Estimates, from a fitted model

For each compound: ML-estimated low-frequency dielectric constant; ML-estimated Debye temperature [kelvins]; ML-estimated modulus of rigidity [GPa]; ML-estimated thermal conductivity κ [W m⁻¹ K⁻¹]
Ce2Lu2MgO7 = 21.8, 413, 75, 2.4
Ba3TbGa13O24 = 11.4, 416, 48.9, 2.7
GdTiBiO6 = 22.8, 388, 61, 3.2
SrIBr = 8.9, 156, 11.6, 0.74
Sr5Ta3.4Nb0.6S15 = 36.6, 255, 26.3, 0.72
Sr3In2As4 = 16.4, 237, 26.7, 1.5
ZrScO4 (No. 60) = 24.1, 605, 88, 4.6
Na4Cd2Ge3O10 = 7.3, 348, 27.0, 2.9
Sr2Mg0.97Cd0.03P2 = 14.0, 319, 29.3, 1.9
Sn6H2O13 = 13.8, 468, 75, 7.3
Sr3ErBr9 = 8.1, 163, 10.9, 0.57
LiNa3(RuO3)2 = 15.6, 431, 43.3, 3.5
VAsO4 = 9.3, 436, 43.8, 3.3
Co2.42Sc0.58S4 = 16.6, 429, 52, 4.1
Pb0.82Sn0.18Se = 281, 176, 26.3, 1.2
Sr1.9Ca0.1TiO4 = 46.7, 512, 77, 2.4
KZnBi3F12 = 18.7, 257, 23.5, 0.78
Yb3Sc2Fe3O12 = 19.9, 469, 69, 4.7
Gd2NiO4 = 22.5, 378, 69, 3.0
La1.95Nd0.05O3 = 22.8, 349, 43.9, 2.7
Sr4YB3O10 = 10.5, 428, 40.4, 1.6
Sr2EuTaO6 = 28.7, 386, 67, 2.8
Rb2Sc10H6O19 = 13.3, 516, 53, 3.2
Fe2Se2Br3Cl29 = 4.82, 151, 4.91, 1.1